ML estimates for known or invented materials (not simulated directly)

When Hf6SiSbN (space group Amm2) is calculated with ML-r²SCAN, the resistivity at 300 K is 60 μΩ cm.
When Sr₂Mg₁₇ (space group #166) is calculated with ML-r²SCAN, the resistivity at 300 K is 18.9 μΩ cm.
When ZnGa₁₂Al₇ (space group #148) is calculated with ML-r²SCAN, the resistivity at 300 K is 19.3 μΩ cm.
When Nb₃BeC (space group #63) is calculated with ML-r²SCAN, the resistivity at 300 K is 44.8 μΩ cm.
When Y3MgRh8 (space group R3m) is calculated with ML-PBEsol + spin-orbit coupling, the resistivity at 300 K is 40.2 μΩ cm.
We ran ML-r²SCAN on Sc5AsSe4 (space group Immm) and found that its resistivity at 300 K is 38.7 μΩ cm.
When Ba₃Er₂Sc₆Ru₄ (space group #139) is calculated with ML-r²SCAN, the resistivity at 300 K is 53 μΩ cm.
When ZrRh2In3 (space group P4/mmm) is calculated with ML-r²SCAN, the resistivity at 300 K is 22.6 μΩ cm.
When SrGa5 (space group P6/mmm) is calculated with ML-r²SCAN, the resistivity at 300 K is 28.4 μΩ cm.
When Pt₃₃Te₃₁ (space group #160) is calculated with ML-r²SCAN, the resistivity at 300 K is 56 μΩ cm.
We ran ML-r²SCAN on Sr₂ZnPdSi₂ (space group #25) and found that its resistivity at 300 K is 35.6 μΩ cm.
We ran ML-r²SCAN on La₂Y₂InSi (space group #62) and found that its resistivity at 300 K is 198 μΩ cm.
We ran ML-GGA-PBEsol on TcGaB (space group #63) and found that its resistivity at 300 K is 25.5 μΩ cm.
We ran ML-r²SCAN on LaPd₂Sb₂ (space group #139) and found that its resistivity at 300 K is 35.5 μΩ cm.
We ran ML-GGA-PBEsol on HoAlB₄ (space group #65) and found that its resistivity at 300 K is 10.3 μΩ cm.
We ran ML-r²SCAN on MgIrSn (space group #129) and found that its resistivity at 300 K is 22.6 μΩ cm.
We ran ML-r²SCAN on Ta₂Nb₂C₃ (space group #123) and found that its resistivity at 300 K is 21.7 μΩ cm.
We ran ML-GGA-PBEsol on Cr₂Ga₆Ni₃Te₁₃ (space group #13) and found that its resistivity at 300 K is 124 μΩ cm.
When LaPd₂GaGe (space group #129) is calculated with ML-r²SCAN, the resistivity at 300 K is 46.0 μΩ cm.
We ran ML-r²SCAN on V₂CaZn₂ (space group #127) and found that its resistivity at 300 K is 88 μΩ cm.
When Ca₂Ru₉Au (space group #65) is calculated with ML-r²SCAN, the resistivity at 300 K is 42.0 μΩ cm.
When ScHf₃Be₄Ni₄ (space group #187) is calculated with ML-r²SCAN, the resistivity at 300 K is 48 μΩ cm.
When Sc₃GeSr (space group #63) is calculated with ML-r²SCAN, the resistivity at 300 K is 95 μΩ cm.
When HfGe₃C₂ (space group #38) is calculated with ML-r²SCAN, the resistivity at 300 K is 19.4 μΩ cm.